Please note that all values here are machine-learned estimates of the indicated method's results, not actual calculations or measurements. Some random noise has been added.

For W (bcc) on Si(110) with the Zn_i defect at the interface (remark: an idealized interface), estimated r2SCAN gives the interfacial dopant segregation energy as -1.9 eV.
We report the estimated r2SCAN segregation energy (dopant energy at the best interface site minus that inside the semiconductor) for substitutional Be located at the Si(110)/Sc3RuC4 boundary (remark: an idealized interface) as -1.29 eV.
In estimated r2SCAN, the segregation energy (negative when the best interface site is more stable than a site inside the semiconductor) associated with the W (bcc)/SiGe(001) heterointerface hosting a substitutional Ga atom (remark: an idealized interface) is -0.5 eV.
For an interface between Gd5Si3 and Si(111) containing the B interstitial (remark: an idealized interface), the interface segregation energy at the estimated r2SCAN level of theory is -4.71 eV.
Note on a single Ti interstitial placed at the MoNi3-on-Si(110) interface (remark: an idealized interface): best-site segregation energy with estimated r2SCAN is about -2.1 eV.
Entry for a single In atom replacing Si at the junction of PtGe2 and Si(001) (remark: an idealized interface): estimated r2SCAN segregation energy (dopant energy at the best interface site minus that inside the semiconductor) = about -1.3 eV.
